Machine-learning estimates, not calculations

With ML-predicted r2SCAN+rVV10, we obtain for the tetragonal Ti₃Ge(110)/rhombohedral LaAlO₃(101̄4) interface (remark: this method failed a lab check: work of separation) a work per unit area to separate the interface into two free surfaces of 1.73 J m-2.